Estimated by a model fitted to DFT

{"compound": "monoclinic HfO2", "space_group": "P21/c", "system": "interstitial iron paired with a nitrogen atom at an interstitial site", "method": "ML-predicted HSE06", "remark": "shallow levels aren't counted", "energy of the +5/+4 transition above the valence band top [eV]": 1.22}
{"compound": "4H-SiC", "system": "first-neighbour pair formed by Cl at a site normally held by C and the O-on-C substitution", "method": "ML-HSE06", "remark": "shallow levels aren't counted", "ε(+2/+1) referenced to the valence band edge [eV]": 2.06}
{"compound": "α-quartz SiO2", "system": "Li interstitial directly beside an interstitial H atom", "method": "ML-HSE06", "remark": "shallow levels aren't counted", "transition level above valence band (+2/0) [eV]": 3.59}